Estimates for ideal, clean interfaces

Task: estimate the surrogate r²SCAN+rVV10 result for trigonal GeO2(10-10) with a hexagonal WC(10-10) overlayer (remark: this method failed a lab check: work of separation).
Answer: ideal work of separation 2.2 J/m2

Q: What does surrogate r²SCAN+rVV10 give for a Mo(110)/LaGaO3(100) (orthorhombic perovskite type) stack (remark: this method failed a lab check: a work of adhesion's change between two substrates)?
A: The ideal work of separation is 2.5 J/m2.

Task: estimate the surrogate r²SCAN+rVV10 result for cubic MgAu(110) with a hexagonal YB2(10-10) overlayer.
Answer: ideal work of separation 3.1 J/m2